Estimates, from a fitted model

For each compound: ML-estimated bandgap [eV]; ML-estimated coefficient of thermal conductivity [W/(m K)]
BaLaCuS3, 2.38, 1.07
LaCuNO, 1.43, 3.96
Sm0.96Eu0.04ZnAsO (#129), 1.78, 2.80
Zn0.8Mn0.2Se, 2.79, 4.44
Dy5Zn6O4S7, 2.65, 1.89
CdAg2I4, 3.06, 0.328
Na5.95Li1.05VN4, 2.05, 2.83
Rb4Na3Bi9S17, 1.19, 0.64